# Values estimated by a neural network (not calculations)

Compound	Space group	Theory	Result
BaSrCoWO6	R3m	ML-DFT-HSE06	high-frequency relative permittivity 4.43
BaPbP2O7	P21/c	ML-DFT-r2SCAN	high-frequency dielectric constant ε<sub>∞</sub> (r2SCAN) 3.09
F<sub>3</sub>InOZn	Cmmm	ML-r2SCAN+rVV10 and HSE06	high-frequency relative permittivity 2.75
BiRbSn	P2<sub>1</sub>/m	ML-DFT-r2SCAN	high-frequency dielectric constant ε<sub>∞</sub> (r2SCAN) 13.6
CsLi<sub>2</sub>S<sub>3</sub>Y	P2<sub>1</sub>/c	ML-DFT-r2SCAN	high-frequency dielectric constant ε<sub>∞</sub> (r2SCAN) 4.31
AlAuSe<sub>2</sub>	I-42d	ML-HSE06+D3	high-frequency relative permittivity 7.28
Ga<sub>4</sub>MgSe<sub>8</sub>Zn	P-4	ML-r2SCAN+rVV10 and HSE06	high-frequency relative permittivity 6.21
K2ZnSiSe4	Fddd	ML-r2SCAN and r2SCAN+rVV10	high-frequency relative permittivity 4.26